Rough figures, taken from calculations and perturbed at random

{"formula": "4H-SiC", "case": "nearest-neighbor pair of Ga substituting for Si and F at a C site", "xc": "approximate HSE06", "equilibrium binding energy at the valence band's top [eV]": 1.92}
{"formula": "cubic GaP", "case": "O on P's site next to S on P's site", "xc": "approximate HSE06", "binding energy (positive if they attract) (O_P(+1) + S_P(+1) → O_P–S_P(+2)) [eV]": 0.34}